Estimates only: a machine-learned model predicted what each named method would give, and no value below is a calculation or measurement. Some random noise has been added.

The value we adopt for the ML-estimated HSE06 neutral-pair binding energy (positive when the pair is more stable than its separate neutral parts) of the Sr-on-Sc substitution and Ga at a site normally held by Sc side by side in Sc2O3 is 0.8 eV.
Q: What is the ML-estimated HSE06 pairwise binding energy for monolayer MoTe2 with the Sb-on-Mo substitution sitting right next to Sb occupying one Mo site (remark: all defects neutral)? A: about 1.2 eV.
In the ML-estimated r2SCAN description of an interface between amorphous Ga2O3 and Si(001) containing an interstitial Ta atom (remark: an idealized interface; a learned potential made the glass), the dopant segregation energy (positive if the dopant prefers the semiconductor interior to every interface site) is about -0.2 eV.
Here the work of separation (relaxed, with the impurity staying on whichever surface gives the lower energy) for the Ir(111)/rock salt-type VN(001) junction incorporating S impurities at 3.3e14 cm⁻² (remark: this method has passed no lab check, and failed one on pairs that react) is given by ML-estimated r2SCAN+rVV10 as 1.00 J/m2.
The pair binding energy obtained with ML-estimated HSE06 for the 1NN complex of Na substituting for Ge with the Re_Ge substitutional defect in SiGe, ordered as zinc blende (the real alloy is random) (remark: all defects neutral) is 1.00 eV.
ML-estimated r2SCAN predicts the minimum segregation energy (interface minus semiconductor interior, at the most favourable site) for the W_i defect sitting between the Hf5Ge3 (Mn5Si3 type) film and the SiGe(001) surface (remark: an idealized interface) to be about -2.6 eV.
The defect binding energy (pair and separate parts all uncharged, positive means bound) obtained with ML-estimated HSE06 for interstitial Hf and interstitial Hf side by side in GaAs is about 0.84 eV.
According to ML-estimated HSE06, the pair dissociation energy (energy needed to split the neutral pair into isolated neutral defects) for the Ti_Y substitutional defect and a single O interstitial on neighbouring sites in bixbyite Y2O3 equals 4.63 eV.
The work of separation (relaxed, with the impurity staying on whichever surface gives the lower energy) obtained with ML-estimated r2SCAN for Sb(0001)/NiGe(011) (MnP structure) with 9.1 B atoms per square nanometre between film and substrate (remark: not checked against measurements) is about 0.2 J/m2.
The binding energy (energy released when two neutral defects form a neutral pair) that ML-estimated HSE06 assigns to substitutional O on the Ge site and substitutional Mn on neighbouring sites in Ge is 1.5 eV.
The ML-estimated HSE06 value of the attachment energy (one extra neutral interstitial joining a neutral cluster, positive if bound) for the defect in Si made by adding Zn at an interstitial site to a complex of one vacancy and four N on adjoining lattice sites is 1.5 eV.
